Estimates, from a fitted model

Each compound, then its ML-estimated C_33 [GPa]
InAsSe4: 37.8
Ti0.92Pd0.08B1.97: 424
MgClF: 67
La0.25Nd0.75GdO3 [P-3m1]: 241
PbMo0.27W0.73O4: 93
GdAgF4: 121
ZnTaGdO5: 218
NaCsSeO4: 53
OPd2: 261
ZnCd: 57
Hg4CsBr6: 33.3
H2Se: 15.1
Y0.2Gd0.8: 68
BrClSr [P4/nmm]: 54
Cr2NaRb3O8: 58
Tl3PO4: 39.5
AgTe2 [P63/mmc]: 73
VLaTe4: 71
FeTl3F5: 60
NdIr2B2Si: 315
GaRbSi2O6: 118
MnAs2: 150
Be0.8Zn0.2O: 392
LaSi2Ni2C: 224
NaO2.95Te0.05: 49.4
W2HfCs2F14: 41.7
Ni2Sb2SiTm: 194
Yb5P17Rh4Pb6 [P4/mmm]: 135
Mn0.98Mg0.0096Fe0.0004Ca0.01CO3 [R-3c]: 130
Y0.6Lu0.4MnO3 [P63cm]: 298
TiGa2 [P6/mmm]: 205
GaSbSe4: 41.1